Surrogate-model predictions

monoclinic hafnia (P21/c), P(O)–Sc(Hf) center by ML-estimated HSE06 (remark: shallow levels aren't counted) -> (+2/+4) CTL below the CBM 3.51 eV
wurtzite gallium(III) nitride, Sn(Ga)–Li(i) center by ML-HSE06 -> pair binding energy (neutral pair from neutral constituents, > 0 is attractive) -0.13 eV
Al2O3 (R-3c), As migration by the interstitial mechanism, corundum, charge +1 by ML-r2SCAN -> migration barrier 2.02 eV
diamond cubic silicon (Fd-3m), Be(Si)–Ge(Si) center by estimated HSE06 -> pair binding energy ((Be(Si)–Ge(Si))⁻² formed from Be(Si)⁻² + Ge(Si)⁰, > 0 is attractive) -0.01 eV
m-zirconium dioxide, v(O)–K(i) center by estimated HSE06 -> pair binding energy ((v(O)–K(i))⁺¹ formed from v(O)⁰ + K(i)⁺¹, > 0 is attractive) 0.59 eV
cubic gallium(III) arsenide, Ba(Ga)–C(As) center by ML-predicted HSE06 -> pair binding energy ((Ba(Ga)–C(As))⁻¹ formed from Ba(Ga)⁰ + C(As)⁻¹, > 0 is attractive) 0.57 eV
cuprite copper(I) oxide (Pn-3m), Al(i) migration, 3+ charge state by ML-HSE06 -> migration barrier 0.69 eV
rutile TiO2 (P42/mnm), Al on Ti's site next to Mn on Ti's site by ML-HSE06 (remark: shallow levels aren't counted) -> (+1/+2) CTL above the VBM 0.28 eV
c-indium(III) oxide, Sc(In)–F(i) center by estimated HSE06 -> pair binding energy (E_F at the CBM, > 0 is attractive) 0.29 eV
hexagonal germania, K(Ge)–Ge(i) center by ML-predicted HSE06 -> pair binding energy ((K(Ge)–Ge(i))⁻² formed from K(Ge)⁻³ + Ge(i)⁺¹, > 0 is attractive) 3.38 eV
ordered Hf0.5Zr0.5O2 (Pc), Be(Zr)–N(O) center, chemically ordered alloy by ML-predicted HSE06 -> pair binding energy ((Be(Zr)–N(O))⁺³ formed from Be(Zr)⁰ + N(O)⁺³, > 0 is attractive) 4.66 eV
beta-gallium(III) oxide, Cl(O)–Sr(Ga) center by ML-estimated HSE06 -> pair binding energy (E_F at the CBM, > 0 is attractive) 0.53 eV